Neither calculated nor measured, every value below is a machine-learned model's estimate of what the named method would find. Some random noise has been added.

In the case of a single As atom replacing C and Ge on the Si sublattice in adjacent positions in the 4H-SiC lattice (remark: all defects neutral), the binding energy from ML-estimated HSE06 is 0.86 eV.
With ML-estimated HSE06, the binding energy (cost of moving the two defects far apart, all species neutral) for a complex of N occupying one Ge site and one Al atom in an interstitial position at nearest-neighbour separation in germanium is 3.4 eV.
If ML-estimated r2SCAN+rVV10 is used for a film of In(101) on B-ended Mo2B(001) (CuAl2 structure) with 11.4 atoms of O per square nanometre at the interface (remark: this method has passed no lab check, and failed one on pairs that react), the resulting interfacial work of separation (both surfaces relaxed, impurity retained by the one that binds it more strongly) is about 0.7 J/m².
In this work, the defect-defect binding energy for substitutional Mo on the Al site next to an extra F atom between lattice sites in AlAs (remark: all defects neutral) at the ML-estimated HSE06 level is 1.6 eV.
Checked the ML-estimated HSE06 neutral-pair binding energy (positive when the pair is more stable than its separate neutral parts) for anatase TiO2 with the Sn_Ti substitutional defect sitting right next to Co at a site normally held by Ti and got 0.61 eV.
What does ML-estimated HSE06 give for the defect binding energy (pair and separate parts all uncharged, positive means bound) of a single Be atom replacing Ge immediately neighbouring Pt on the Si sublattice in SiGe, ordered as zinc blende (the real alloy is random)? 0.50 eV.
Property: binding energy (separated minus paired, all defects neutral); system: a complex of the W monovacancy and an interstitial S atom at nearest-neighbour separation in bulk 2H-WSe2; ML-estimated HSE06 value: about 2.02 eV.
Based on ML-estimated HSE06, the defect binding energy (pair and separate parts all uncharged, positive means bound) for substitutional As and Se at a site normally held by Ge in adjacent positions in the germanium lattice is estimated at 0.75 eV.
In the case of a vacancy decorated with three Te on adjacent substitutional sites in germanium with one S atom in an interstitial position attached (remark: all defects neutral), the interstitial trapping energy from ML-estimated HSE06 is 0.95 eV.
This section concerns Na(110) deposited over 12.3 Mn atoms per square nanometre on Ru-ended caesium chloride-type RuSi(111) (remark: this method has passed no lab check, and failed one on pairs that react), whose film-substrate work of separation (including relaxation, with the impurity remaining on the surface where it is more stable) in ML-estimated r2SCAN+rVV10 is 1.84 J/m².
Based on ML-estimated HSE06, the pair stabilization energy (energy saved by combining two neutral defects into a neutral complex) for Au at an interstitial site paired with an interstitial Co atom at nearest-neighbour distance in C is estimated at 3.88 eV.
Applied to the Pd(111)/CrB-type VB(111) boundary decorated with Al at 11.4 atoms per nm² (remark: this method has passed no lab check, and failed one on pairs that react), ML-estimated r2SCAN+rVV10 gives the relaxed separation work (lower of the values for leaving the impurity on the film or on the substrate) as 3.0 J/m².
Note that the ML-estimated HSE06 neutral-pair binding energy (positive when the pair is more stable than its separate neutral parts) for monolayer WS2 with an extra Ni atom on the monolayer sitting right next to Nb on the W sublattice is 2.0 eV.
This section concerns the nearest-neighbour configuration of In at a site normally held by Hf and Ru occupying one Hf site in polar orthorhombic HfO2, whose pair binding strength (energy by which the neutral pair lies below its separate neutral constituents) in ML-estimated HSE06 is about 1.0 eV.
Result for a cluster of three Si substituted next to a vacancy in Ge after capturing a single vanadium interstitial, ML-estimated HSE06 level, interstitial trapping energy (energy before capture minus energy after, neutral charge states throughout): about 4.1 eV.
Note that the ML-estimated r2SCAN energy of segregation (dopant at the optimal interface site minus dopant in the semiconductor) for Zr5Ge3 on Ge(111) with Sn on a host lattice site at the interface (remark: an idealized interface) is about -0.3 eV.
ML-estimated r2SCAN puts the relaxed separation work (lower of the values for leaving the impurity on the film or on the substrate) for an overlayer of Ir(111) on antifluorite-type Na2O(111) with P at a dose of 1.3e15 cm^-2 at the buried interface (remark: not checked against measurements) at 0.6 J/m2.
The ML-estimated HSE06 functional places the pair binding strength (energy by which the neutral pair lies below its separate neutral constituents) for a single Se atom replacing Ge directly beside a single Bi atom replacing Si in SiGe at about 1.13 eV.
